formula & theory & Schottky barrier Φ$_{n}$ [eV] \\
\hline
RuAl(110) on CaF2(110) (fluorite structure) & ML-r²SCAN+rVV10 with HSE06 band edges & 3.91 \\
Os(0001) on BaF2(111) (fluorite structure) & ML-r²SCAN+rVV10 with HSE06 band edges & 3.66 \\